Output of a DFT surrogate:

With ML-DFT (r2SCAN), we obtain for LiS6Ta3(0001) surface (P-3m1) a ΔE_H* (r2SCAN) of 0.31 eV. Calculations on a neutral Al vacancy in Ac4Al3InP8 (R-3m) (Al-rich) with ML-DFT (r2SCAN) yield an energy of formation of 3.11 eV. Calculations on a Re(10-10) contact to monolayer PdS2 with ML-r2SCAN+rVV10 with HSE06 band edges (remark: this method failed a lab check) yield an n-type Schottky barrier height of 1.22 eV. With ML-DFT (r2SCAN), we obtain for the Pd_Si–Si_Pd double antisite in CaPdSi3 (I4mm) (charge: 0) a swap energy ΔE_swap for two nearby atoms of 0.36 eV. Calculations on amorphous Ti2Nd2O7/GaN with ML-r2SCAN with hybrid band edges (remark: a learned potential made the glass; this method failed a lab check; 4f levels left out) yield a conduction band discontinuity (Ti2Nd2O7 minus GaN) of 1.25 eV. With ML-hybrid DFT (HSE06), we obtain for Al4InP5(010) surface (Imm2) (from the bulk band edges) an ionization potential (IP) of 6.04 eV. Calculations on amorphous SiO2/HfO2 with an oxide layer of 75% Cs and 25% Ho with ML-DFT (r2SCAN) (remark: a learned potential made the glass; this method failed a lab check; the HfO2 is largely crystalline) yield a V_t shift of -1.754 V. With ML-DFT (r2SCAN), we obtain for a neutral vacant palladium site (Va_Pd) in MoPd3 (P6_3/mmc) (Pd-rich) an energy of formation of 1.66 eV. With ML-HSE06+SOC, we obtain for the InGaAs (In content 50%)/In0.0625Al0.9375As0.625Sb0.375 interface, pseudomorphic on InAs(110) (remark: this method failed a lab check) a ΔE_c (In0.0625Al0.9375As0.625Sb0.375 relative to In0.5Ga0.5As) of 1.16 eV. Calculations on amorphous Ga–Y–Ge–Te (7 at.% Ga, 3 at.% Y, 52 at.% Ge and 38 at.% Te) with ML-r2SCAN+D3 (remark: a learned potential made the glass) yield a formation energy per atom (ΔE_f) of -0.05 eV atom⁻¹. Calculations on the FeCo(110)/hexagonal BN(0001) contact, coincidence cell 2 with ML-r2SCAN+rVV10 with HSE06 band edges (remark: this method failed a lab check) yield an n-type Schottky barrier height of 2.71 eV. With ML-DFT (r2SCAN), we obtain for Cu2RbSb2 (C2/m) an estimated band gap of 0.00 eV. Calculations on the AlGaP (Al content 93.75%)/In0.1875Al0.5625Ga0.25As interface, pseudomorphic on Ge(110) with ML-HSE06+SOC (remark: this method failed a lab check) yield a ΔE_c (In0.1875Al0.5625Ga0.25As relative to Al0.9375Ga0.0625P) of 0.39 eV. With ML-r2SCAN+rVV10 with HSE06 band edges, we obtain for Ir(111) deposited on CaO(001) (rock salt type) an n-type Schottky barrier height of 3.26 eV. Calculations on amorphous Ge41Ba31La28 oxide with ML-r2SCAN with HSE06's shift (remark: a learned potential made the glass; this method failed a lab check) yield an estimated optical gap E_opt from Tauc extrapolation of 5.05 eV. Calculations on the ErGa3/GaAs(110) interface with ML-DFT (r2SCAN) yield a γ_int of 0.44 J/m². With ML-hybrid DFT (HSE06), we obtain for a Nd-on-Cu substitution in ordered CuAlTe₀.₅S₁.₅ (No. 5) (remark: further charges may be stable; 4f levels left out) a (0/-1) CTL above the VBM of 2.27 eV. Calculations on amorphous SiO2/HfO2 with an oxide layer of 50% Ba and 50% Ga with ML-DFT (r2SCAN) (remark: a learned potential made the glass; this method failed a lab check; the HfO2 is largely crystalline) yield a V_t shift of -0.747 V. With ML-DFT (r2SCAN), we obtain for Ca3OSi (P6_3/mmc) a r2SCAN high-frequency relative permittivity of 11.8. Calculations on Pd(111) deposited on MgO(001) (rock salt type) with ML-r2SCAN+rVV10 (remark: this method failed a lab check) yield a work of interfacial separation per unit area of 1.03 J/m². Calculations on TeThZr2 (P4_2/n) with ML-r2SCAN+D4 yield an estimated band gap of 0.00 eV. With ML-DFT (r2SCAN), we obtain for Sr3Sc2Mn3ZnGa11 (P63/mmc) a plasma energy of 2.37 eV. Calculations on the (110) surface of La2MoO6 (P42/mnm) with ML-DFT (r2SCAN) yield an ionization potential (IP) of 6.09 eV. Calculations on K4CaLa6SnGe2Te10 (Cm) with ML-DFT (r2SCAN) yield a high-frequency dielectric constant of 8.6.